ML-r2SCAN+rVV10 gives a LiAsTeSe(001) slab (Pnma) a VBM depth below vacuum of 5.02 eV.